# ML estimates for materials that may not exist (not first-principles results)

orthorhombic Ca₁₂AlZnFeAu in Amm2, No. 38; ML-r²SCAN; E_form -0.10 eV per atom
monoclinic magnesium cadmium aluminum telluride (MgCdAl₄Te₈) in C2, No. 5; ML-r2SCAN+rVV10; E_form -0.60 eV per atom
tetragonal cobalt nickel tungsten fluoride (CoNiW₄F₈) in I4/mmm, No. 139; ML-r2SCAN+U; E_form -1.69 eV per atom
SrCu4P2 in P42/mnm; ML-r²SCAN; E_form -0.45 eV per atom
orthorhombic Ba₂ThSiP₄ in I2₁2₁2₁, No. 24; ML-r²SCAN; E_form -1.19 eV per atom
CsBa2TcH6 in P-3m1; ML-r²SCAN; E_form -0.44 eV per atom
orthorhombic silver ruthenium sulfide (AgRuS₃) in Pca2₁, No. 29; ML-r2SCAN+rVV10; E_form -0.34 eV per atom
tetragonal potassium gold antimonide (KAu₂Sb₂) in P4/nmm, No. 129; ML-r2SCAN+rVV10; E_form -0.32 eV per atom
Cs3PtY3S8 in C2/m; ML-r²SCAN; E_form -1.79 eV per atom
trigonal rubidium hafnium fluoride (Rb₂HfF₆) in P3̄m1, No. 164; ML-r²SCAN; E_form -3.70 eV per atom
BaNi3Se4 in I-42m; ML-r²SCAN; E_form -0.73 eV per atom
trigonal Hf₃Ti₃Al₂C₂O₂ in P31m, No. 157; ML-GGA-PBEsol; E_form -1.37 eV per atom
tetragonal calcium silver nitride (Ca₄Ag₂N) in I4₁/amd, No. 141; ML-r²SCAN; E_form -0.52 eV per atom
Sr2HgSe3 in Cc; ML-r2SCAN+rVV10; E_form -1.55 eV per atom
orthorhombic intermetallic LaCo₂Al₃ in Cmcm, No. 63; ML-r²SCAN; E_form -0.42 eV per atom
monoclinic magnesium niobium oxide (MgNb₆O₁₆) in Cm, No. 8; ML-r2SCANh; E_form -2.92 eV per atom